Within ML-r²SCAN, GeO6PtSr2 [No. 87] is found to have an average electron effective mass of 0.50 m_0.
the interface between Co(0001) and Si3N4(0001) (α-silicon nitride type) was studied in ML-r²SCAN+rVV10 (remark: this method failed a lab check), where its W_sep equals 2.45 J m⁻².
Within ML-r²SCAN+rVV10, glassy Se-As-La (31 at.% As and 19 at.% La, balance Se) (remark: a learned potential made the glass) is found to have a dens. of 5.16 g/cc.
Ca3MgF8 [Pm-3m] was studied in ML-HSE, where its estimated energy gap equals 9.10 eV.